Machine-learning estimates for known or invented materials (not first-principles results)

With ML-r2SCAN, we obtain for Y₂Rh₃PtIn₂ (P3m1, trigonal) an enthalpy of formation of -0.8 eV/atom. Calculations on the NbRuS₄ bilayer with ML-r2SCAN+rVV10 (remark: this method failed a lab check) yield a work of separation of 0.37 J m⁻². Calculations on SrZr₂O₅ (Pna2₁, orthorhombic) with ML-r2SCANh yield a clamped-ion dielectric permittivity ε(∞) of 4.0. With ML-r2SCAN+rVV10 with HSE06 band edges, we obtain for tetragonal Bi₂O₂Se(103)/cubic SrSe(100) a barrier height for holes going from Bi₂O₂Se to SrSe of 0.0 eV. Calculations on Ac₂AlP₃ (Pnma, orthorhombic) with ML-HSE06 yield an estimated energy gap of 0.6 eV. With ML-r2SCAN+U, we obtain for the (011) surface of CoScVO4 (Imma) (from the bulk band edges) a VBM depth below vacuum of 3.2 eV. With ML-r2SCAN+rVV10 with HSE06 band edges, we obtain for Co on La's site in LaYTe3 (Cmcm) (in the growth that favours it most) (remark: further charges may be stable) a formation energy with the Fermi level at midgap of 1.9 eV. With ML-r2SCAN+rVV10, we obtain for LiUTl₂BiS₅ (C2/m, monoclinic) (temperature: 300) a r2SCAN-BTE orientationally averaged lattice thermal conductivity at room temperature in the isotopically pure limit of 0.8 W/(m K). With ML-r2SCAN, we obtain for the GaZr₄S₈ (100) surface (F4̄3m, cubic) a WF of 4.5 eV. With ML-r2SCAN+rVV10 and HSE06, we obtain for CsRbNa2S2 (P4mm) a static εr of 8. With ML-r2SCAN, we obtain for TlSi₂O₄F (P4/mmm, tetragonal) an estimated energy gap of 4.0 eV. With ML-r2SCAN with HSE06 band edges, we obtain for v_Be in beryllium diphosphide (P4₁2₁2, tetragonal) (optimal growth conditions for forming the defect) (remark: further charges may be stable) a formation energy with the Fermi level at midgap of 2.3 eV. Calculations on silicon yttrium aluminum oxide glass (Si₀.₅₄Y₀.₃₃Al₀.₁₃O₁.₇₇) with ML-r2SCAN+rVV10 (remark: a learned potential made the glass) yield a modulus of elasticity of 89 GPa. With ML-r2SCAN+rVV10 with HSE06 band edges, we obtain for rhombohedral RbHoS₂(0001) covered by face-centered cubic Pt(100) (remark: this method failed a lab check; 4f levels left out) an electron barrier height of 2.9 eV. Calculations on Cu-W glass (28 at.% W, balance Cu) with ML-r2SCAN (remark: a learned potential made the glass) yield a density ρ of 12.3 g/cm^3. Calculations on the Ba₂NbRh₃ (101̄0) surface (P3̄m1, trigonal) with ML-r2SCAN yield a WF of 2.0 eV. Calculations on the interface between Pb(001) and La₂SiO₅(100) with ML-r2SCAN+rVV10 with HSE06 band edges yield an electron barrier height of 2.8 eV. Calculations on Cs₂Li₂NpSe₄ (C2/m, monoclinic) with ML-r2SCAN yield an electron effective mass of 8 m_0. With ML-r2SCAN+U, we obtain for Sr₂YMn₃O₈ (P4/mmm, tetragonal) an enthalpy of formation of -2.7 eV/atom. With ML-r2SCAN, we obtain for BiGa2RhO6 (R3) an enthalpy of formation of -1.5 eV/atom. With ML-r2SCAN with hybrid band edges, we obtain for the amorphous P₀.₆Ga₀.₄O₂.₁/GaN insulator-semiconductor interface (remark: a learned potential made the glass; this method failed a lab check) a barrier height for electrons going from GaN to P₀.₆Ga₀.₄O₂.₁ of 3.2 eV. Calculations on the TbVIn₅ (112) surface (P4/mmm, tetragonal) with ML-r2SCAN yield a WF of 4.1 eV. With ML-r2SCAN, we obtain for germanium gallium zinc oxide glass (Ge₀.₆₁Ga₀.₂₂Zn₀.₁₇O₁.₇₂) (remark: a learned potential made the glass) a zero-frequency dielectric constant of 9. With ML-r2SCAN, quasi-harmonic to first order, we obtain for Ni₉AlB₈ (Cmcm, orthorhombic) a mean linear thermal expansion coefficient at room temperature from r2SCAN of 9 ×10⁻⁶ K⁻¹.